Approximate values from a learned model for real and hypothetical materials (not calculations).

ML-r2SCAN gives Na2ZnPtO4 [No. 13] a band gap pressure coefficient of 17 meV/GPa. ML-r2SCAN gives Ir3FeRh12 [No. 123] an atomization energy per atom of 5.77 eV per atom. ML-HSE06 predicts that Pu6V2CoRe2Os4O30 [No. 14] has a predicted minimum direct band gap of 1.12 eV. ML-r2SCAN+rVV10 gives Sc4TeH2Cl8 [No. 119] an elastic stiffness C12 of 19 GPa. ML-r2SCAN+rVV10 gives CrNb2Te2O4 [No. 6] a largest sphere-integrated spin magnetic moment of 2.66 μB. ML-r2SCAN gives SrZrGe2O7 [No. 5] a max. thickness-shear k² of 8.0 %. ML-r2SCAN gives Bi3GaO [No. 74] an imaginary part of the interband dielectric function at 1.5 eV of 28.8. ML-HSE06 with spin–orbit coupling predicts that the In0.375Ga0.625As0.8125Sb0.1875/Ga0.5625In0.4375As interface on InP(001) has a predicted Eg(In0.4375Ga0.5625As) of 0.631 eV.